Values estimated by a neural network (not first-principles results)

LiF(110)/Au(001) interface
functional: ML-r2SCAN+rVV10
remark: this method failed a lab check
work of interfacial separation per unit area: 0.51 J/m^2

WO3(−101)/Ni(001) interface
functional: ML-r2SCAN+rVV10 with HSE06 band edges
electron barrier height: 0.01 eV

CoRh6W in P1, triclinic
functional: ML-DFT-r2SCAN
formation enthalpy: -0.10 eV per atom

InMnNSi in F-43m
functional: ML-DFT-r2SCAN
remark: without LO-TO splitting
highest Γ-point phonon frequency: 558 cm⁻¹